Machine-learning estimates for possibly hypothetical materials.

With ML-r2SCAN+rVV10 with HSE06 band edges, we obtain for the PtAs₂(110)/rhombohedral GeTe(11-20) heterointerface a band offset VBM(PtAs₂) − VBM(GeTe) of -0.50 eV.
With ML-r2SCAN, we obtain for β-Ga₂O₃(010) covered by YCu₂ an interface energy E_int of -1.90 J/m2.
Calculations on MnO(100) contacted by Ta(110) with ML-r2SCAN+rVV10 with HSE06 band edges (remark: this method failed a lab check) yield a Schottky barrier height for electrons of 0.79 eV.
With ML-r2SCAN, we obtain for Sr11Mg9Co2Ni2 in Cmmm an E_form of 0.04 eV atom⁻¹.
Calculations on a (0001)-oriented surface of As₆Rb₂S₃Sc₆ in P-31m, #162 with ML-r2SCAN yield a work function φ of 1.38 eV.
With ML-r2SCAN, we obtain for Al₆Cd₄O₁₂Se in I-43m, #217 (at 300 K) a phonon thermal conductivity of the isotopically pure crystal of 7.8 W m-1 K-1.
Calculations on LiIn5Se8 in F-43m with ML-r2SCAN+rVV10 yield a shear modulus G of 17.2 GPa.
Calculations on Nb-terminated aluminium diboride-structured NbB₂(0001) with a Cd(0001) overlayer with ML-r2SCAN+rVV10 (remark: this method failed a lab check) yield an interfacial work of separation of 2.95 J/m2.
With ML-r2SCAN, we obtain for the yttrium indium silicide Y₅InSi₂ in I4/mcm, #140 an electron-phonon resistivity at 300 K of 117 uOhm cm.
With ML-RPBE, we obtain for a (10-11)-oriented surface of zirconium tantalum carbide Zr₃Ta₆C₈ in P-31m, #162 a CO adsorption energy using the revised PBE functional of Hammer, Hansen and Nørskov of -1.98 eV.
With ML-r2SCAN, we obtain for Al₇Au₃Ba₂Cu₉Mg₁₂ in P-3, #147 a shear modulus G of 33.3 GPa.
Calculations on 6H-SiC(000-1) covered by Ni₃Ge with ML-r2SCAN with HSE06 band edges (remark: this method failed a lab check) yield a Schottky barrier height for electrons of 0.94 eV.
With ML-r2SCAN, we obtain for the hafnium zinc nitride HfZn₇N₁₆ in P1, #1 a K_0 of 81 GPa.
With ML-r2SCAN, we obtain for a-(MgO)₀.₄₇₅(SiO₂)₀.₄₂(Sc₂O₃)₀.₁₀₅ (remark: a learned potential made the glass) a predicted E_g including tail states of 4.31 eV.
With ML-r2SCAN+rVV10, we obtain for the cobalt cadmium selenide CoCdSe₄ in P2/m, #10 a K_0 of 56 GPa.
Calculations on a (2 2 1)-oriented surface of thulium iridium germanide Tm₅Ir₄Ge₁₀ in P4/mbm, #127 with ML-r2SCAN yield a surface energy σ of 1.42 J/m2.
Calculations on C₂₂H₁₈Cl₄O₄ in P-1, #2 with ML-G0W0 with spin-orbit coupling yield a predicted E_g of 4.60 eV.
Calculations on AlLa₂PtTa₂Zn₃ in Amm2, #38 with ML-r2SCAN yield a K_0 of 101 GPa.
With ML-r2SCAN+rVV10 with HSE06 band edges, we obtain for the AlInN₂(100) [wurtzite (11-20)]/Ca₂Nb₂O₇(110) heterointerface a band offset VBM(AlInN₂) − VBM(Ca₂Nb₂O₇) of 0.34 eV.
With ML-r2SCAN+rVV10, we obtain for OSe₃SiZr in Cmc2₁, #36 a conduction-band effective mass of 0.79 m0.
With ML-r2SCAN, we obtain for the cesium cerium copper fluoride Cs₂CeCu₃F₁₂ in P31c, #159 a shear modulus G of 19.0 GPa.
Calculations on Mg₄Se₃Te in P3m1, #156 with ML-r2SCAN+rVV10 yield a K_0 of 47.0 GPa.
Calculations on Mg₉O₂₃Pb₂SeTe₃ in P2₁/c, #14 with ML-r2SCAN0 (remark: without LO-TO splitting) yield an ω_max(Γ) of 827 1/cm.
Calculations on an In₀.₅₆₂₅Al₀.₄₃₇₅P/GaAs heterostructure (substrate: In₀.₀₉Ga₀.₉₁As(001)) with ML-HSE06 + SOC (remark: this method failed a lab check) yield a band offset VBM(In₀.₅₆₂₅Al₀.₄₃₇₅P) − VBM(GaAs) of -0.72 eV.